# Surrogate-model predictions for known or invented materials (not first-principles results)

When the Cr-Ir compound Cr3Ir5 [Cmmm] is calculated with ML-r²SCAN, the cohesive energy with spin-orbit coupling is 5.57 eV/atom.
We ran ML-r2SCAN and r2SCAN+rVV10 on Tl3NbPo4 [I-43m] and found that its highest polar longitudinal frequency is 225 cm-1.
We ran ML-HSE06 on francium sodium yttrium iodide (Fr2NaYI6) [Fm-3m] and found that its predicted least direct gap is 4.20 eV.
When Cd8Ga7SbP8S8 [P1] is calculated with ML-r²SCAN, the predicted band gap with spin-orbit coupling is 1.03 eV.